lanthanum tantalate (LaTaO4) (P2/c), oxygen vacancy (VO) by ML-r2SCAN with HSE06 band edges (remark: further charges may be stable) -> acceptor level (0/-) above E_v 5.01 eV
AgHg2GaSe4 (I-42m), gallium vacancy (VGa) by ML-r2SCAN+rVV10 with HSE06 band edges (remark: further charges may be stable) -> acceptor level (0/-) above E_v 0.38 eV
GaAsS4 (I-4), arsenic-site germanium (GeAs) by ML-DD-RSH-CAM (remark: further charges may be stable) -> acceptor level (0/-) above E_v 1.13 eV
barium zirconium sulfide (BaZrS3) (Pnma), zirconium-site aluminum (AlZr) by ML-HSE06 (remark: further charges may be stable) -> acceptor level (0/-) above E_v 0.34 eV